# Learned estimates of DFT results for real and hypothetical materials (not calculations)

Task: estimate the ML-r2SCAN+rVV10 result for SiBiSb₂ (space group I-42d).
Answer: reflectivity for light of wavelength 450 nm 51.6 %

Task: estimate the ML-r²SCAN result for a neutral germanium-site vacancy (V_Ge) in GeC₂O₆ (space group Pa-3) (Ge-rich).
Answer: unrelaxed defect formation energy 12.9 eV

Task: estimate the ML-r2SCAN+rVV10 result for Bi₄AuPt₃La₂ (space group Immm).
Answer: αs (opaque sample) 43.3 %

Q: What does ML-r2SCAN+rVV10 give for BiAgS (space group Pnma)?
A: The ρ_calc is 7.12 g/cc.